Surrogate-model predictions

BaZnO2 (01-12) with a TbAs (100) overlayer by ML-estimated r2SCAN+rVV10 (remark: this method failed a lab check: work of separation) -> separation work 1.26 J m-2
Nb3Au (111) with a Fe (110) overlayer by ML-estimated r2SCAN+rVV10 -> separation work 4.23 J m-2
W2C (010) with a MnIr (112) overlayer by ML-estimated r2SCAN+rVV10 -> separation work 4.57 J m-2
Pm-3m TiIr3(111) on Im-3m Ta(111) by ML-estimated r2SCAN+rVV10 -> separation work 5.01 J m-2
LaAsTe (001) with a Mo (110) overlayer by ML-estimated r2SCAN+rVV10 (remark: this method failed a lab check: work of separation) -> separation work 1.88 J m-2
ScSb (100) with a CrO2 (100) overlayer by ML-estimated r2SCAN+rVV10 -> separation work 1.78 J m-2
AlAs (111)A with a RbNdS2 (0001) overlayer by ML-estimated r2SCAN+rVV10 -> separation work 0.31 J m-2
P3221 SiO2(10-11) on F-43m CuI(110) by ML-estimated r2SCAN+rVV10 -> separation work 0.76 J m-2
cubic CdSe (110) with an Al (100) overlayer by ML-estimated r2SCAN+rVV10 (remark: this method failed a lab check: work of separation) -> separation work 0.63 J m-2
SiTe2 (0001) with a Bi (0001) overlayer by ML-estimated r2SCAN+rVV10 -> separation work 0.36 J m-2
MoO2 (100)–Mg (0001) interface by ML-estimated r2SCAN+rVV10 (remark: this method has passed no lab check, and failed one on pairs that react) -> ideal work of separation (W_sep) 1.87 J m-2
Cu3TaTe4 (110) with a Nb5Se4 (100) overlayer by ML-estimated r2SCAN+rVV10 (remark: this method failed a lab check: work of separation) -> separation work 0.45 J m-2